1. Tl2ZnSiS4 [C2/c], (201) surface: ML-r2SCAN meta-GGA γ_surf 0.2 J m⁻²
2. NiMnGeO4 [Pnma], (301) surface: ML-r2SCAN+U+rVV10 γ_surf 1.4 J m⁻²
3. ThMnAsN [P4/nmm], (102) face: ML-r2SCAN meta-GGA γ_surf 1.0 J m⁻²
4. Pb4GeO6 [Cc], (101) face: ML-r2SCAN meta-GGA γ_surf 0.3 J m⁻²
5. Ca4Ge4O11 [P1], (001) surface: ML-r2SCAN meta-GGA γ_surf 0.8 J m⁻²
6. Ta4SnB3 [P6_3/mmc], (0001) face: ML-r2SCAN+D4 γ_surf 2.0 J m⁻²
7. Y2Zn3Si [Pmc21], (210) surface: ML-r2SCAN meta-GGA γ_surf 1.3 J m⁻²
8. BeTe [P6_3mc], (21-30) face: ML-r2SCAN meta-GGA γ_surf 0.4 J m⁻²
9. RbCu2S3 [Cmcm], (023) face: ML-r2SCAN meta-GGA γ_surf 0.2 J m⁻²
10. Zr5GaBi3 [P63/mcm], (0001) surface: ML-r2SCAN meta-GGA γ_surf 1.3 J m⁻²
11. NdCuNi2 [Cmcm], (131) face: ML-r2SCAN meta-GGA γ_surf 1.5 J m⁻²
12. AgScCaS3 [R3m], (11-20) face: ML-r2SCAN meta-GGA γ_surf 0.6 J m⁻²